These notes report only estimates from a machine-learned model of what the named methods would give, not calculations or measurements. Some random noise has been added.

The binding energy (neutral pair relative to its separate neutral parts, positive if bound) that surrogate HSE06 assigns to substitutional Ni on the Sn site next to the Cl_O substitutional defect in rutile SnO2 is 3.4 eV.
Within surrogate HSE06, the capture energy (drop in energy on adding one neutral interstitial to the neutral cluster) for interstitial Ni added to a cluster of three Al substituted next to a vacancy in Ge (Fd-3m) comes to 2.4 eV.
The surrogate HSE06 functional places the pairing energy (isolated neutral defects minus neutral pair, positive if bound) for the first-neighbour pair formed by the Al_Ge substitutional defect and an interstitial Ta atom in SiGe, ordered as zinc blende (the real alloy is random) at 1.5 eV.
Using surrogate r2SCAN, we find that the bulk-to-interface transfer energy (dopant energy at the best interface site minus that in the semiconductor) for the Nb interstitial at the plane of contact between Rh and SiGe(001) (remark: an idealized interface) is -3.2 eV.
Evaluating the interstitial trapping energy for the Cu interstitial bound to a vacant site bordered by three Mg in substitutional positions in Ge (remark: all defects neutral) with surrogate HSE06 gives 1.9 eV.
We report the surrogate r2SCAN interfacial work of separation (both surfaces relaxed, impurity retained by the one that binds it more strongly) for the La(111)/HfC(001) (rock salt structure) stack with 8.2e14 atoms/cm² of B between the layers (remark: not checked against measurements) as 2.45 J/m2.
The surrogate HSE06 result for the neutral-state binding energy of the nearest-neighbour pair of one Li atom in place of a host Zn atom and the Cl_i defect in wurtzite ZnO is 1.83 eV.
